Au3Mn on amorphous ZrO2 by ML-DFT (r2SCAN) (remark: a learned potential made the glass) => unrelaxed W$_{ad}$ 0.80 J/m²